ML-r2SCAN with HSE06 band edges predicts that Mg_Ag in stannite AZTS (under the most favorable growth conditions for the defect) (remark: further charges may be stable) has a formation energy with the Fermi level at midgap of 0.35 eV. ML-r2SCAN meta-GGA predicts that the (111) surface of Ba2SrBeO4 (P21/c) has a surface formation energy of 0.66 J m⁻². ML-r2SCAN meta-GGA predicts that a (001)-oriented surface of CaCuAl3 (Pnma, no. 62) has a surface formation energy of 1.13 J m⁻². ML-r2SCAN meta-GGA gives a (111)-oriented surface of Li6Ag7Se2S2 (Fm-3m, no. 225) a ΔE_H* (r2SCAN) of -0.05 eV.